ML estimates for real and hypothetical materials (not calculations).

Compound; Method; Remark; n-SBH [eV]
tetragonal TaP(001) contact to rhombohedral KLaO2(10-14); ML-r2SCAN+rVV10 with HSE06 band edges; this method failed a lab check; 0.86
tetragonal IrO2(100) contact to cubic LiBr(110), coincidence cell 2; ML-r2SCAN+rVV10 with HSE06 band edges; this method failed a lab check; 3.89